Estimated by a model fitted to DFT

ML-estimated r²SCAN+rVV10 run on Fddd TiSi2(010) on Im-3m Mo(110) finished: work of separation = 4.24 J m-2
ML-estimated r²SCAN+rVV10 run on Al(001) on YB2(10−11) (aluminium diboride structure) (remark: this method has passed no lab check, and failed one on pairs that react) finished: work of separation = 2.6 J m-2
ML-estimated r²SCAN+rVV10 run on Fm-3m YB12 (111)/Pn-3m SiC2N4 (111) junction (remark: this method failed a lab check: work of separation) finished: work of separation = 1.12 J m-2
ML-estimated r²SCAN+rVV10 run on F-43m AlP (110)/P2_1/m ZrSe3 (001) junction finished: work of separation = 0.37 J m-2
ML-estimated r²SCAN+rVV10 run on C2/m NbSb2 (001)/Pnma Cr3C2 (001) junction finished: work of separation = 3.78 J m-2
ML-estimated r²SCAN+rVV10 run on Fm-3m Rh (100)/Fm-3m Pt (110) junction finished: work of separation = 4.82 J m-2
ML-estimated r²SCAN+rVV10 run on Ni(111) on HfGeO4(001) (scheelite structure) (remark: this method failed a lab check: a work of adhesion's change between two substrates) finished: work of separation = 1.31 J m-2
ML-estimated r²SCAN+rVV10 run on F-43m YPtSb (110)/F-43m TiNiSn (110) junction finished: work of separation = 2.3 J m-2
ML-estimated r²SCAN+rVV10 run on Pm-3m LaSn3 (110)/Pm-3m TaIr3 (110) junction finished: work of separation = 3.66 J m-2
ML-estimated r²SCAN+rVV10 run on P-1 Mg2V2O7 (010)/I-42d CuInS2 (101) junction finished: work of separation = 0.44 J m-2
ML-estimated r²SCAN+rVV10 run on TiSi2 (111) (C54 structure)/Co (0001) interface (remark: this method has passed no lab check, and failed one on pairs that react) finished: work of separation = 3.47 J m-2
ML-estimated r²SCAN+rVV10 run on Pm-3m TiRu (100)/F-43m SiC (110) junction (remark: this method failed a lab check: work of separation) finished: work of separation = 4.5 J m-2
ML-estimated r²SCAN+rVV10 run on P4_2/mnm RuO2 (110)/Pm-3m HfIr3 (100) junction finished: work of separation = 3.62 J m-2
ML-estimated r²SCAN+rVV10 run on P6_3/mmc BN (0001)/P-3m1 Tm2O2S (0001) junction finished: work of separation = 0.46 J m-2
ML-estimated r²SCAN+rVV10 run on Cmcm ZrSi2 (021)/Fddd TiSi2 (111) junction finished: work of separation = 2.2 J m-2
ML-estimated r²SCAN+rVV10 run on Al2O3 (11−20) (corundum structure)/Ca (001) interface (remark: this method failed a lab check: a work of adhesion's change between two substrates) finished: work of separation = 1.46 J m-2
ML-estimated r²SCAN+rVV10 run on P4_2/mnm TaO2 (100)/C2/c BiO2 (100) junction (remark: this method failed a lab check: work of separation) finished: work of separation = 2.54 J m-2
ML-estimated r²SCAN+rVV10 run on P4/nmm ZrSiSe(001) on Pm-3m YbIn(110) finished: work of separation = 1.08 J m-2
ML-estimated r²SCAN+rVV10 run on P6/mmm TaB2 (10-11)/Pnma PdGe (101) junction finished: work of separation = 2.24 J m-2
ML-estimated r²SCAN+rVV10 run on Im-3m Na (100)/I-42d ZnGeAs2 (110) junction (remark: this method failed a lab check: work of separation) finished: work of separation = 1.27 J m-2
ML-estimated r²SCAN+rVV10 run on Imm2 Cu2SnTe3 (121)/Pm-3m CuAu3 (111) junction finished: work of separation = 1.23 J m-2
ML-estimated r²SCAN+rVV10 run on R-3 MgTiO3 (01-12)/Cm ScAl3N4 (010) [wurtzite (11-20)] junction finished: work of separation = 2.84 J m-2
ML-estimated r²SCAN+rVV10 run on P6/mmm HfB2 (11-20)/Cmcm CaTi2O4 (001) junction finished: work of separation = 2.37 J m-2
ML-estimated r²SCAN+rVV10 run on Fm-3m Ni (111)/P-4m2 InGaAs2 (100) [zincblende (110)] junction (remark: this method failed a lab check: work of separation) finished: work of separation = 2.2 J m-2
ML-estimated r²SCAN+rVV10 run on P6/mmm LaCu2 (10-10)/P4/mcc NbTe4 (100) junction finished: work of separation = 2.06 J m-2
ML-estimated r²SCAN+rVV10 run on Cmce Ga (111)/P6_3/mmc Nb2GaC (0001) junction finished: work of separation = 3.78 J m-2
ML-estimated r²SCAN+rVV10 run on Fm-3m LaH2 (110)/I-42d CaGeN2 (001) junction (remark: this method failed a lab check: work of separation) finished: work of separation = 2.42 J m-2
ML-estimated r²SCAN+rVV10 run on Fm-3m Ir (110)/Pnma Sb2S3 (100) junction (remark: this method failed a lab check: work of separation) finished: work of separation = 2.55 J m-2
ML-estimated r²SCAN+rVV10 run on P-42_1c Pd4S (001)/Fm-3m NbN (100) junction finished: work of separation = 2.41 J m-2
ML-estimated r²SCAN+rVV10 run on P63/mmc Ti3Al(10-10) on Cmcm TaB(010) finished: work of separation = 4.92 J m-2
ML-estimated r²SCAN+rVV10 run on P21/m HfTe3(001) on R-3m Pt3Te4(0001) finished: work of separation = 0.36 J m-2
ML-estimated r²SCAN+rVV10 run on P6_3/mmc Tc (10-10)/Ibam Ti6Ge5 (011) junction finished: work of separation = 4.28 J m-2